At the ML-r²SCAN level, Rb4HfO4 (P-1) shows a vibrational free energy (50 K) of 37.2 meV/atom.
At the ML-r²SCAN level, Sc4SbN3 (P63/mmc) shows a vibrational free energy (50 K) of 58.7 meV/atom.
According to ML-r²SCAN, Ca3Ac2Ge3O12 (Ia-3d) has a vibrational free energy (50 K) of 62.2 meV/atom.
At the ML-r²SCAN level, La2O3 (Ia-3) shows a vibrational free energy (50 K) of 47.0 meV/atom.
At the ML-r²SCAN level, C30H37NO6 (P21/m) shows a vibrational free energy (50 K) of 208.4 meV/atom.
At the ML-r²SCAN level, Y2ScNb3AsP2 (Pnma) shows a vibrational free energy (50 K) of 37.1 meV/atom.
According to ML-r²SCAN, Be2GaSbO6 (R3) has a vibrational free energy (50 K) of 89.7 meV/atom.
According to ML-r²SCAN, Ca3Dy4Se3O18 (P4mm) has a vibrational free energy (50 K) of 67.9 meV/atom.